ML-r2SCAN+rVV10 predicts that amorphous Ge23Sb45Se32 (remark: a learned potential made the glass) has a density ρ of 5.45 g/cm³. ML-r2SCAN+rVV10 gives amorphous Si8S92 (remark: a learned potential made the glass) a density ρ of 2.05 g/cm³. ML-r2SCAN+rVV10 predicts that Ge5As12Se83 glass (at.%) (remark: a learned potential made the glass) has a density ρ of 4.25 g/cm³. ML-r2SCAN+rVV10 gives (HfO2)0.883(Al2O3)0.067(Ta2O5)0.05 glass (remark: a learned potential made the glass) a density ρ of 8.85 g/cm³. ML-r2SCAN+rVV10 predicts that (B2O3)0.76(Lu2O3)0.163(TiO2)0.077 glass (remark: a learned potential made the glass) has a density ρ of 3.53 g/cm³. ML-r2SCAN+rVV10 predicts that Hf0.93La0.07O0.824N0.761 glass (remark: a learned potential made the glass) has a density ρ of 9.77 g/cm³. ML-r2SCAN+rVV10 gives amorphous Fe58Sr36Zn6 oxide (remark: a learned potential made the glass) a density ρ of 4.80 g/cm³. ML-r2SCAN+rVV10 gives Ge11Sb41Se48 glass (at.%) (remark: a learned potential made the glass) a density ρ of 5.25 g/cm³.